Source of all values: a machine-learned model estimating the named method's output, not calculations or measurements. Some random noise has been added.

According to ML-predicted r2SCAN+rVV10, the work of separation after relaxation for ruthenium diboride-type OsB2(110) coated with Na(110), with B at 1.11 monolayer coverage at the boundary (remark: this method has passed no lab check, and failed one on pairs that react) equals 2.0 J/m².
The short answer is that the ML-predicted r2SCAN+rVV10 relaxed film-substrate work of separation for the Ru(0001)/MoO2(100) (tugarinovite structure) stack with F at a dose of 1.1e15 cm^-2 between the layers (remark: this method has passed no lab check, and failed one on pairs that react) is 1.34 J/m².
This section concerns B-ended ReB2(0001) (rhenium diboride structure) covered first with 1/4 ML of Ti and then with Cu(111) (remark: this method has passed no lab check, and failed one on pairs that react), whose relaxed work of separation (impurity left on the energetically preferred surface) in ML-predicted r2SCAN+rVV10 is 1.9 J/m2.
The ML-predicted r2SCAN+rVV10 work of separation for a layer of Ag(111) on a substrate of Ta-ended ε-TaN-type TaN(0001) with a sheet density of 6.4e14 Mn atoms per cm² sandwiched between them (remark: this method has passed no lab check, and failed one on pairs that react) is 2.9 J/m2.
In this work, the interfacial work of separation for Sn(100) bonded to W-ended W2B(001) (CuAl2 structure) with 9.7 atoms of N per square nanometre in between (remark: not checked against measurements) at the ML-predicted r2SCAN level is 0.8 J/m².
